Values estimated by a neural network (not simulated directly):

crystal	space group	system	method	remark	result
Ir3Ag2	P-1	-	ML-r2SCAN	-	bulk modulus B 211 GPa
amorphous Si66Y27Mg7 oxynitride with 25% N	-	-	ML-r2SCAN	a learned potential made the glass	static dielectric constant ε_0 9.5
As(01-12)/phosphorene monolayer junction	-	-	ML-r2SCAN+rVV10 with HSE06 band edges	this method failed a lab check	Φ_Bn 0.61 eV
amorphous Ca11Sb18Te37Se34	-	-	ML-r2SCAN+rVV10	a learned potential made the glass	density 5.23 g/cm^3
Ni(100)/Sb2Te3 monolayer junction	-	-	ML-r2SCAN+rVV10	-	rigid work of separation 2.68 J m-2
triclinic BiO4Pt	P-1, No. 2	-	ML-r2SCAN+rVV10	-	E_f -0.90 eV per atom
(001) tetragonal Ag6Zn7 surface	I4/mmm, No. 139	-	ML-r2SCAN	-	workfunction 4.25 eV
stannite CoCu2S4Sn	-	interstitial tin (Sn_{i}) diffusion, ion charge: 2, path: the easiest	ML-HSE06 on a learned potential's paths	-	diffusion barrier 0.59 eV
CrB2 in contact with GaP(001)	-	-	ML-r2SCAN	-	energy per unit interface area 1.71 J m-2
NaMgPO4	Pnma	-	ML-r2SCAN+rVV10	-	bulk modulus B 99 GPa
monoclinic BiVO4(110) on an orthorhombic ZrGeTe4(010) substrate	-	-	ML-r2SCAN+rVV10 with HSE06 band edges	-	ΔE_v (BiVO4 relative to ZrGeTe4) -1.96 eV
tetragonal AlBiDyIO4	P4/mmm, No. 123	-	ML-HSE06	4f levels left out	estimated band gap 1.97 eV
orthorhombic CoFe2Ni2Pt	Cmmm, No. 65	-	ML-r2SCAN	-	bulk modulus B 208 GPa
amorphous 87.6SiO2–10.7Ta2O5–1.7Al2O3 (mol%)	-	-	ML-r2SCAN	a learned potential made the glass	estimated band gap (tail states included) 4.13 eV
orthorhombic F6KO5Ta3	F222, No. 22	-	ML-r2SCANh	-	estimated band gap 4.94 eV
cubic ordered PbSe0.25Te0.75	Pm-3m, No. 221	-	ML-r2SCAN+rVV10	-	static k value 204